Machine-learning estimates for possibly hypothetical materials (not first-principles results):

ML-r2SCAN with spin–orbit coupling predicts that orthorhombic Sc2 Sr2 Te5 (No. 62) has a magnitude of the conduction-band spin splitting of 0 meV.
ML-r2SCAN+rVV10 with HSE06 band edges gives tetragonal Nb5Si3(110)/tetragonal ZnSb2O6(101), coincidence cell 2 (remark: this method failed a lab check) a Schottky barrier height for holes of 3.2 eV.
ML-r2SCAN+rVV10 gives monoclinic As4 Ba3 Ca3 P17 Tl1 (No. 4) a largest phonon DOS gap of 42 cm⁻¹.
ML-r2SCAN predicts that Zn5Si2O8F2 (P21/c) has an average LO phonon energy of 59 meV.